Predictions of a model fitted to DFT for materials that may not exist:

GaY3Se6 in Cmc21, no. 36, point defect Ga_Se / ML-r2SCAN+rVV10 with HSE06 band edges (remark: further charges may be stable) / transition level above valence band (+1/0) 1.6 eV
SrGe4O9 in C2, Cr on Ge's site / ML-r2SCAN with HSE06 band edges (remark: further charges may be stable) / transition level above valence band (+1/0) 2.6 eV
krieselite (Al2GeO4F2), point defect Ca_Ge / ML-HSE06 hybrid DFT (remark: further charges may be stable) / transition level above valence band (+1/0) 0.9 eV
TiZrNi2O6 in P-4, no. 81, point defect V_O / ML-r2SCAN with HSE06 band edges (remark: further charges may be stable) / transition level above valence band (+1/0) 3.2 eV